Estimated by a model fitted to DFT

## P-4m2 AlInAs2(100) [zincblende (110)] on Pm-3m BaSnO3(110)
ML-r2SCAN+rVV10 results
work of separation: 1.92 J/m2

## Imma BaAg2(011) on P-1 Fe3Al2Si3(001)
ML-r2SCAN+rVV10 results
remark: this method failed a lab check: work of separation
work of separation: 2.01 J/m2

## zirconium(0001) on a C-terminated Ti₃AlC(001) (antiperovskite structure) substrate
ML-r2SCAN+rVV10 results
remark: this method has passed no lab check, and failed one on pairs that react
work of separation: 3.75 J/m2

## terbium monotelluride (100) (Fm-3m) on thulium(10-11) (P6₃/mmc)
ML-r2SCAN+rVV10 results
work of separation: 1.59 J/m2

## ruthenium(0001) (P6₃/mmc) on niobium ditelluride (20-1) (C2/m)
ML-r2SCAN+rVV10 results
work of separation: 2.06 J/m2

## P21/m Ir4Si5(100) on P63/mmc Zr(10-10)
ML-r2SCAN+rVV10 results
work of separation: 4.01 J/m2

## barium trisulfide (001) (P-42₁m) on silver hexafluoroantimonate (100) (Ia-3)
ML-r2SCAN+rVV10 results
work of separation: 0.42 J/m2

## CuAu(001) (P4/mmm) on YGa₂(11-20) (P6/mmm)
ML-r2SCAN+rVV10 results
work of separation: 3 J/m2

## zinc(0001) (P6₃/mmc) on sodium hydride (100) (Fm-3m)
ML-r2SCAN+rVV10 results
remark: this method failed a lab check: work of separation
work of separation: 0.53 J/m2

## vanadium(100) (Im-3m) on magnesium iodide (0001) (P-3m1)
ML-r2SCAN+rVV10 results
remark: this method failed a lab check: work of separation
work of separation: 0.39 J/m2

## dimolybdenum boride (001) (I4/mcm) on indium nitride (10-10) (P6₃mc)
ML-r2SCAN+rVV10 results
remark: this method failed a lab check: work of separation
work of separation: 3.16 J/m2

## lanthanum(0001) (P6₃/mmc) on Pd₃B(010) (Pnma)
ML-r2SCAN+rVV10 results
work of separation: 3.43 J/m2